These calculated values have been blurred a little, so none is exact.

Property: segregation energy per defect; system: a Σ19(116) grain boundary in W with B at interstitial site 2; approximate r2SCAN (VASP, on a learned potential's structure, cutoff ev: 450, mesh ang: 32, semicore: True) value: about -3.64 eV.
For a Σ9(114) grain boundary in W with S in hole 1, approximate r2SCAN (VASP, on a learned potential's structure, coarse mesh) gives the segregation energy per defect as -2.7 eV.
The short answer is that the approximate r2SCAN (Ansatz, relaxing) segregation energy per defect for the Cu Σ3(112) CSL boundary with C solute in interstitial void no. 1 (2-fold simulation cell) is -0.60 eV.
Based on approximate r2SCAN, the segregation energy per defect for the Cu Σ9(221) GB with S substituted at the compressed site is estimated at -0.5 eV.
For the segregation energy per defect for a Σ5(310) grain boundary in molybdenum with sulfur atoms occupying interstices 1 and 3, the approximate HSE06 (Ansatz, on a learned potential's structure, mesh ang: 24) value is -2.77 eV.
Applied to a 4-fold supercell of the molybdenum Σ3(112) grain boundary containing an open-site vacancy and a compressed-site vacancy, approximate r2SCAN gives the segregation energy per defect as about -0.15 eV.
In the approximate r2SCAN description of Co Σ9(114) GB (structure 2) + 2F_i (sites 1 and 3), the segregation energy per defect is about -2.5 eV.
For the second variant of the Σ17(410) grain boundary in molybdenum with carbon occupying interstices 1 and 2 and oxygen replacing the host atom at the crowded site, the segregation energy per defect at the approximate LDA (Quantum ESPRESSO, on a learned potential's structure) level of theory is about -1.72 eV.
Evaluating the segregation energy per defect for a Σ17(410) grain boundary in Cu with S for its tight atom with approximate r2SCAN gives about -0.68 eV.
Method: approximate r2SCAN (VASP, cutoff ev: 450, mesh ang: 32); property: segregation energy per defect; structure: a Σ11(113) grain boundary in Co with S for its roomy atom; value: -0.4 eV.
Modelling a Σ19(331) grain boundary in Cu with substitutional S at the loose site with approximate r2SCAN, one finds that the segregation energy per defect is -0.81 eV.
Approximate r2SCAN (Ansatz, on a learned potential's structure, coarse mesh) predicts the segregation energy per defect for a (20-21) GB in Ru with C substituting for Ru at the site of small Voronoi volume to be about 0.90 eV.
In this work, the segregation energy per defect for a Σ5(310) grain boundary in Mo with O for its tight atom at the approximate r2SCAN (Ansatz, on a learned potential's structure, mesh ang: 32) level is about -2.34 eV.
When a Σ9(114) grain boundary in Mo, second form, with its roomy atom taken out and its tight atom taken out is treated with approximate r2SCAN (VASP, on a learned potential's structure, cutoff ev: 450, mesh ang: 32, semicore: True), the segregation energy per defect is -3.39 eV.
Within the approximate r2SCAN (VASP, on a learned potential's structure, coarse mesh) approximation, the segregation energy per defect for a (11-21) ruthenium grain boundary doped with S interstitially in void 1 and substitutionally on both the loosely and the tightly packed Ru site takes the value about -2.0 eV.
